amorphous SiO<sub>2</sub>-Al<sub>2</sub>O<sub>3</sub>-MgO (32.9 mol% MgO and 22 mol% Al<sub>2</sub>O<sub>3</sub>, balance SiO<sub>2</sub>) / ML-r²SCAN+rVV10 (remark: a learned potential made the glass) / density 2.78 g/cm³
cubic PbSe(110) on cubic Si(100), lattice match 3 / ML-r²SCAN+rVV10 (remark: this method failed a lab check) / work of separation 1.27 J/m²
ZnBe4Te5 (I-4), interstitial H / an ML model of the study of a defect (r²SCAN+rVV10, against HSE06's band edges) (remark: further charges may be stable) / defect's formation energy in mid-gap, under the growth that favours it 1.73 eV
Ge<sub>1−x</sub>Sn<sub>x</sub> (x = 0.09375)/In<sub>0.1875</sub>Al<sub>0.0625</sub>Ga<sub>0.75</sub>As heterojunction, coherently strained to (001)-oriented Zn<sub>0.0625</sub>Cd<sub>0.9375</sub>S / ML-HSE06+SOC (remark: this method failed a lab check) / hole barrier from the first layer into the second 0.63 eV
magnesium silicon phosphide (MgSiP<sub>2</sub>) (No. 173), P self-interstitial (P<sub>i</sub>) / ML-r²SCAN+rVV10 with HSE06 band edges (remark: further charges may be stable) / transition level above valence band (+1/0) 0.95 eV
RaSiO<sub>3</sub>(100) slab (No. 221), from the bulk band edges / ML-DFT (r2SCAN) / ionization energy 4.16 eV
Ta<sub>2</sub>MnSr<sub>2</sub>O<sub>8</sub> (No. 15) / ML-r²SCAN+U / shear modulus 45.6 GPa
amorphous Ta<sub>2</sub>O<sub>5</sub>-SrO (30.5 mol% SrO, balance Ta<sub>2</sub>O<sub>5</sub>) / ML-r²SCAN with HSE06's shift (remark: a learned potential made the glass; this method failed a lab check) / predicted Tauc gap 4.73 eV